Surrogate-model predictions

ML-estimated r2SCAN+rVV10 run on Re(0001) on MgB2(10−11) (aluminium diboride structure) (remark: this method has passed no lab check, and failed one on pairs that react) finished: work of separation = 4.13 J/m²
ML-estimated r2SCAN+rVV10 run on Cmcm CrB(010) on I4/mmm Bi2O2Se(103) (remark: this method failed a lab check: work of separation) finished: work of separation = 2.37 J/m²
ML-estimated r2SCAN+rVV10 run on Fm-3m Ca(110) on P-4m2 Si3Ge(112) [diamond structure (110)] (remark: this method failed a lab check: work of separation) finished: work of separation = 2.85 J/m²
ML-estimated r2SCAN+rVV10 run on ZrCoBi (110)/cubic CsPbBr3 (110) interface finished: work of separation = 0.99 J/m²
ML-estimated r2SCAN+rVV10 run on Pa-3 RuTe2(100) on P63/m LaBr3(11-20) finished: work of separation = 0.53 J/m²
ML-estimated r2SCAN+rVV10 run on I4/mmm In(001) on I4/mcm Zr2Si(211) finished: work of separation = 2.15 J/m²
ML-estimated r2SCAN+rVV10 run on SrCeN2 (10-14)/Y2Ti2O7 (100) interface finished: work of separation = 1.28 J/m²
ML-estimated r2SCAN+rVV10 run on Mo5Ge3 (101)/BiGaO3 (001) interface (remark: this method failed a lab check: work of separation) finished: work of separation = 1.75 J/m²